Surrogate-model predictions

surrogate r2SCAN+rVV10 run on NaI(100) on a SnSb2Te4(0001) substrate finished: W_sep = 0.19 J/m2
surrogate r2SCAN+rVV10 run on Ti3SiC2(0001) on a Pt2Si(100) substrate finished: W_sep = 4.69 J/m2
surrogate r2SCAN+rVV10 run on TiNiSn(110) on a cubic La2O3(110) substrate finished: W_sep = 1.88 J/m2
surrogate r2SCAN+rVV10 run on Ag(110) on a Bi2Te2S(0001) substrate (remark: this method failed a lab check: work of separation) finished: W_sep = 0.79 J/m2
surrogate r2SCAN+rVV10 run on Pnma NdRhO3(100) on P4/nmm SrTiN2(001) finished: W_sep = 1.57 J/m2
surrogate r2SCAN+rVV10 run on Cu3Al(100) on a LaNi2(111) substrate finished: W_sep = 2.67 J/m2
surrogate r2SCAN+rVV10 run on RhTe(10-10) on a Cd(10-11) substrate finished: W_sep = 1.16 J/m2
surrogate r2SCAN+rVV10 run on P63/mmc BN(0001) on F-43m ThNiSn(110) finished: W_sep = 0.4 J/m2
surrogate r2SCAN+rVV10 run on P-3m1 SiTe2(0001) on P63/mmc Zn(0001) finished: W_sep = 0.64 J/m2
surrogate r2SCAN+rVV10 run on Ga(111) on a LaPb3(110) substrate finished: W_sep = 1.48 J/m2
surrogate r2SCAN+rVV10 run on HfS2(0001) on a BaAgP(10-10) substrate finished: W_sep = 0.45 J/m2
surrogate r2SCAN+rVV10 run on In(110) on a Cu(111) substrate finished: W_sep = 2.03 J/m2